Machine-learning estimates, not calculations

A nearest-neighbor pair of a F interstitial and substitutional Sb on the Si sublattice in 4H-SiC (P63mc) was studied in ML-HSE06, where its defect-pair binding energy for Sb_Si(+1) + F_i(+1) → Sb_Si–F_i(+2) equals -0.45 eV.

Within ML-estimated HSE06, Re substituting for Hf in the first coordination shell of the Y_Hf substitutional defect in polar orthorhombic HfO2 (remark: shallow levels aren't counted) is found to have a -3/-4 thermodynamic level (from VBM) of 5.36 eV.

Within surrogate HSE06, the Ag_Si-B_Si pair in silicon is found to have a defect-pair binding energy for Ag_Si(+1) + B_Si(-1) + h⁺ → Ag_Si–B_Si(+1) of 0.73 eV.

As on interstitial sites [0] in Al2O3 (R-3c) (corundum) was studied in surrogate r2SCAN, where its diffusion barrier equals 1.55 eV.